Machine-learning estimates, not calculations

- Sb(0001) on V-ended V3Si(001) (A15 structure): ML-predicted r2SCAN+rVV10 (remark: this method has passed no lab check, and failed one on pairs that react) work of separation 2.2 J m⁻²
- Hf5Si3(10-10)/Mg(10-10) interface: ML-predicted r2SCAN+rVV10 work of separation 2.47 J m⁻²
- bcc W(110)/Th(111) interface: ML-predicted r2SCAN+rVV10 work of separation 3.82 J m⁻²
- ZrRh3(110)/HfB2(0001) interface: ML-predicted r2SCAN+rVV10 work of separation 6.1 J m⁻²
- SrSn2As2(0001)/PdCoO2(0001) interface: ML-predicted r2SCAN+rVV10 work of separation 2.52 J m⁻²
- BaS(100)/YNiSb(100) interface: ML-predicted r2SCAN+rVV10 work of separation 1.4 J m⁻²
- ScSe(100)/KNbO3(100) interface: ML-predicted r2SCAN+rVV10 (remark: this method failed a lab check: work of separation) work of separation 0.69 J m⁻²
- Sc3InN(100)/NbP(101) interface: ML-predicted r2SCAN+rVV10 work of separation 3.21 J m⁻²
- Hf(0001) coating on rock salt-type BaO(001): ML-predicted r2SCAN+rVV10 (remark: this method failed a lab check: a work of adhesion's change between two substrates) work of separation 1.46 J m⁻²
- CrO2(110)/AuZn(110) interface: ML-predicted r2SCAN+rVV10 work of separation 1.53 J m⁻²
- RuAs2(010)/rhombohedral Ga2O3(01-12) interface: ML-predicted r2SCAN+rVV10 work of separation 0.95 J m⁻²
- LaCd(111)/hexagonal C(0001) interface: ML-predicted r2SCAN+rVV10 work of separation 0.84 J m⁻²
- V3Si(100)/CaTi2O4(001) interface: ML-predicted r2SCAN+rVV10 work of separation 3.01 J m⁻²
- fcc Co(110)/hexagonal C(0001) interface: ML-predicted r2SCAN+rVV10 work of separation 0.7 J m⁻²
- TaB2(0001)/YGa2(10-11) interface: ML-predicted r2SCAN+rVV10 work of separation 3.73 J m⁻²
- Ta2Te3(20-1)/Cr3C2(101) interface: ML-predicted r2SCAN+rVV10 work of separation 0.96 J m⁻²
- I41md NbP(001) on Pm-3m HoRh(110): ML-predicted r2SCAN+rVV10 work of separation 3.5 J m⁻²
- Cu(111)/Mo3B2(100) interface: ML-predicted r2SCAN+rVV10 work of separation 4.01 J m⁻²
- Cmcm Pd3Te2(110) on P-1 Bi4O7(010): ML-predicted r2SCAN+rVV10 (remark: this method failed a lab check: work of separation) work of separation 0.98 J m⁻²
- Fm-3m HfO2(111) on Fm-3m Rb2TeCl6(111): ML-predicted r2SCAN+rVV10 work of separation 0.37 J m⁻²
- Nb2Se3(10-1)/V3Sb(110) interface: ML-predicted r2SCAN+rVV10 work of separation 2.94 J m⁻²
- TiO2(101) (I41/amd)/AlP(111)A interface: ML-predicted r2SCAN+rVV10 work of separation 1.16 J m⁻²
- Bi(01-12)/BaCl2(100) interface: ML-predicted r2SCAN+rVV10 (remark: this method failed a lab check: work of separation) work of separation 0.28 J m⁻²
- Y(0001) coating on ζ-Fe2N-type V2C(111): ML-predicted r2SCAN+rVV10 (remark: this method has passed no lab check, and failed one on pairs that react) work of separation 3.32 J m⁻²
- AuSn(10-10)/CoAsS(120) interface: ML-predicted r2SCAN+rVV10 (remark: this method failed a lab check: work of separation) work of separation 1.31 J m⁻²
- Sb(0001) coating on C-terminated antiperovskite-type Ti3AlC(001): ML-predicted r2SCAN+rVV10 (remark: this method has passed no lab check, and failed one on pairs that react) work of separation 1.2 J m⁻²
- P21/m ZrTe3(001) on I-42m Ag2ZnSnS4(001): ML-predicted r2SCAN+rVV10 (remark: this method failed a lab check: work of separation) work of separation 0.46 J m⁻²
- Be(0001) coating on Mo-terminated A15-type Mo3Si(110): ML-predicted r2SCAN+rVV10 (remark: this method has passed no lab check, and failed one on pairs that react) work of separation 4.26 J m⁻²
- P212121 BeO2H2(001) on Fm-3m LiF(100): ML-predicted r2SCAN+rVV10 work of separation 0.33 J m⁻²
- BaPdS2(110)/AlInN2(110) [wurtzite (10-10)] interface: ML-predicted r2SCAN+rVV10 work of separation 1.11 J m⁻²
- Pt2B(0001)/Ni2Si(001) interface: ML-predicted r2SCAN+rVV10 work of separation 3.86 J m⁻²
- Pd16S7(110)/SiTe2(01-11) interface: ML-predicted r2SCAN+rVV10 work of separation 1.88 J m⁻²